Estimates for ideal, clean interfaces

* TaGe2(10-10) (P6222)/MgWO4(010) (P2/c): ML-predicted r2SCAN+rVV10 (remark: this method failed a lab check: work of separation) work of separation per unit area 1.18 J/m2
* FeAl3Si2(001) (Pbcn)/AuI(001) (P42/ncm): ML-predicted r2SCAN+rVV10 (remark: this method failed a lab check: work of separation) work of separation per unit area 0.56 J/m2
* Im-3m Cs(100) on P63/mmc Pr(0001): ML-predicted r2SCAN+rVV10 work of separation per unit area 0.43 J/m2
* Mo3B2(110) (P4/mbm)/NiGe(101) (Pnma): ML-predicted r2SCAN+rVV10 work of separation per unit area 4.04 J/m2
* YB12(111) (Fm-3m)/Li2CN2(101) (I4/mmm): ML-predicted r2SCAN+rVV10 (remark: this method failed a lab check: work of separation) work of separation per unit area 0.63 J/m2
* P63/mmc CuS(0001) on R3m Ga3PO7(11-20): ML-predicted r2SCAN+rVV10 (remark: this method failed a lab check: work of separation) work of separation per unit area 1.25 J/m2
* W(110) (Im-3m)/Pt3Si(10-1) (C2/m): ML-predicted r2SCAN+rVV10 work of separation per unit area 4.5 J/m2
* ScPdSb(110) (F-43m)/C(111) (Fd-3m): ML-predicted r2SCAN+rVV10 work of separation per unit area 3.6 J/m2
* SrSn(111) (Cmcm)/YMg(110) (Pm-3m): ML-predicted r2SCAN+rVV10 work of separation per unit area 1.61 J/m2
* Pnnm RuP2(101) on Fdd2 Sr3As4(110): ML-predicted r2SCAN+rVV10 work of separation per unit area 1.37 J/m2
* ZrO2(100) (P42/nmc)/YAlO3(100) (Pnma): ML-predicted r2SCAN+rVV10 work of separation per unit area 2.38 J/m2
* I41/a CaZnF4(001) on I41/amd TiO2(112): ML-predicted r2SCAN+rVV10 work of separation per unit area 1.59 J/m2
* W(100) (Im-3m)/NbTe4(100) (P4/mcc): ML-predicted r2SCAN+rVV10 work of separation per unit area 2.62 J/m2
* LaRh2(100) (Fd-3m)/RbBr(100) (Fm-3m): ML-predicted r2SCAN+rVV10 (remark: this method failed a lab check: work of separation) work of separation per unit area 0.49 J/m2
* P4/nmm AcOBr(001) on P-62m SrAs(10-10): ML-predicted r2SCAN+rVV10 work of separation per unit area 0.28 J/m2
* Cr2AlC(10-10) (P63/mmc)/Mg(0001) (P63/mmc): ML-predicted r2SCAN+rVV10 work of separation per unit area 1.79 J/m2
* Cmcm ScGe(001) on C2/c Nb2O5(100): ML-predicted r2SCAN+rVV10 (remark: this method failed a lab check: work of separation) work of separation per unit area 1.71 J/m2
* Sr2Nb5O9(001) (P4/mmm)/Y5Ge3(10-10) (P63/mcm): ML-predicted r2SCAN+rVV10 work of separation per unit area 2.31 J/m2
* YbPd(110) (Pm-3m)/CaBr2(110) (Pnnm): ML-predicted r2SCAN+rVV10 (remark: this method failed a lab check: work of separation) work of separation per unit area 0.68 J/m2
* HgIn(01-12) (R-3m)/Bi2GeTe4(0001) (R-3m): ML-predicted r2SCAN+rVV10 (remark: this method failed a lab check: work of separation) work of separation per unit area 0.48 J/m2
* YSe(100) (Fm-3m)/MnPt(101) (P4/mmm): ML-predicted r2SCAN+rVV10 work of separation per unit area 1.98 J/m2
* TaMoN(001) (P4/nmm)/Ge4As2Te7(0001) (R-3m): ML-predicted r2SCAN+rVV10 (remark: this method failed a lab check: work of separation) work of separation per unit area 0.86 J/m2
* LaZn(111) (Pm-3m)/TiTe2(0001) (P-3m1): ML-predicted r2SCAN+rVV10 work of separation per unit area 1.4 J/m2
* Mo2N(001) (I41/amd)/MgWO4(010) (P2/c): ML-predicted r2SCAN+rVV10 (remark: this method failed a lab check: work of separation) work of separation per unit area 1.11 J/m2
* Ca(001) on YSi(111) (CrB structure): ML-predicted r2SCAN+rVV10 (remark: this method has passed no lab check, and failed one on pairs that react) interface separation energy 1.28 J/m2
* NiSi(011) (Pnma)/La(0001) (P63/mmc): ML-predicted r2SCAN+rVV10 work of separation per unit area 3.24 J/m2
* Mn3Ga(001) (I4/mmm)/YSi(010) (Cmcm): ML-predicted r2SCAN+rVV10 work of separation per unit area 2.19 J/m2
* Pm-3m CoAl(110) on Pnma LaGaO3(001): ML-predicted r2SCAN+rVV10 (remark: this method failed a lab check: work of separation) work of separation per unit area 1.48 J/m2
* Nb(110)/B-terminated aluminium diboride-structured MgB2(10−14) interface: ML-predicted r2SCAN+rVV10 (remark: this method has passed no lab check, and failed one on pairs that react) interface separation energy 3.12 J/m2
* Zr3Te(110) (I-4)/InS(100) (Pnnm): ML-predicted r2SCAN+rVV10 (remark: this method failed a lab check: work of separation) work of separation per unit area 3.38 J/m2
* 4H SiC(11-20)/BaSe(100) (Fm-3m): ML-predicted r2SCAN+rVV10 work of separation per unit area 0.77 J/m2
* MnIr(112) (P4/mmm)/Pt2B(0001) (P63/mmc): ML-predicted r2SCAN+rVV10 work of separation per unit area 3.89 J/m2